All results below come from a machine-learned surrogate that estimates what the named method would give; none is a calculation or measurement. Some random noise has been added.

Using estimated r2SCAN+rVV10, we find that the relaxed separation work for Ir(111) deposited over Mg at an areal density of 4.4 nm^-2 on monazite-type LaPO4(001) (remark: this method failed a lab check: a work of adhesion's change between two substrates) is about 1.5 J/m2.
Estimated r2SCAN puts the relaxed film-substrate work of separation for Sn(100) on Al-ended V2AlC(0001) (211 MAX structure) with a sheet density of 7.8e14 N atoms per cm² trapped beneath the film (remark: not checked against measurements) at 0.18 J/m².
If estimated HSE06 is used for the C interstitial as a nearest neighbour of Re at a site normally held by Si in SiGe, the resulting neutral-state binding energy is 2.25 eV.
The estimated HSE06 data give the defect-pair binding energy for a complex of a single Cl atom replacing O and substitutional Cl on the O site at nearest-neighbour separation in hexagonal La2O3 (remark: all defects neutral) as -0.51 eV.
The estimated r2SCAN prediction for the relaxed film-substrate work of separation of Sr-ended SrHfO3(101) (orthorhombic perovskite structure) covered first with B at 1/3 monolayer coverage and then with Au(111) (remark: not checked against measurements) is 1.6 J/m².
In estimated HSE06, the pair binding energy associated with a complex of one Sc atom in an interstitial position and Nb at a site normally held by Ti at nearest-neighbour separation in rutile TiO2 (remark: all defects neutral) is -0.33 eV.
System: a defect pair in SnO (P4/nmm) with Zr at a site normally held by Sn next to the Li_Sn substitutional defect; functional: estimated HSE06; neutral binding energy (referenced to the two isolated neutral defects, positive if pairing is favoured): 0.6 eV.
For the segregation energy (energy change on moving the dopant from inside the semiconductor to its most stable interface site) for a single B interstitial at the interface of SrGe on Si(110) (remark: an idealized interface), the estimated r2SCAN value is -3.15 eV.
For the CoAl(110)/Mo-ended Mo3Si(001) (A15 structure) stack with 0.17 ML of O between the layers (remark: not checked against measurements), estimated r2SCAN gives the film-substrate work of separation (including relaxation, with the impurity remaining on the surface where it is more stable) as 2.49 J/m2.
Entry for the Ca-on-Al substitution as a nearest neighbour of one Ta atom in place of a host Al atom in α-Al2O3: estimated HSE06 binding energy (neutral pair relative to its separate neutral parts, positive if bound) = 6.85 eV.
What does estimated HSE06 give for the total cluster binding energy of a cluster of two Ga and one Se substituted next to a vacancy in Ge (Fd-3m) (remark: all defects neutral)? 3.24 eV.
Density functional theory with estimated HSE06 puts the binding energy (separated minus paired, all defects neutral) for Si (Fd-3m) containing the Sc interstitial and one Sc atom in place of a host Si atom as nearest neighbours at 2.13 eV.
For a single H interstitial in the first coordination shell of a single Be atom replacing Si in Si3N4 (P63/m), estimated HSE06 gives the defect-pair binding energy (all species neutral, positive for attraction) as about 4.4 eV.
The estimated r2SCAN+rVV10 value of the work of separation (relaxed separated slabs minus the joined interface, per unit area, with the impurity on its preferred side) for Ta(110) deposited over N impurities at 5.7e14 cm⁻² on ZrN(001) (rock salt structure) (remark: this method has passed no lab check, and failed one on pairs that react) is 2.5 J/m².
The table lists the estimated r2SCAN dopant segregation energy (best interface site relative to the semiconductor interior, negative if the interface is preferred) for In on a host lattice site at an interface site in the HfGe (FeB type)/SiGe(001) stack (remark: an idealized interface) as about 0.2 eV.
Turning to the Cu(111)/HfSiO4(101) (zircon structure) stack with 1.1e15 atoms/cm² of Cl between the layers (remark: this method failed a lab check: a work of adhesion's change between two substrates), the estimated r2SCAN+rVV10 interfacial work of separation amounts to 0.7 J/m2.
Question: For Nb2O5(111) (B-type pentoxide structure) covered first with N at a dose of 1.3e15 cm^-2 and then with W(110) (remark: not checked against measurements), what is the relaxed adhesion energy (work per area to split the interface, minimized over which surface keeps the impurity) in estimated r2SCAN? Answer: 0.39 J/m².
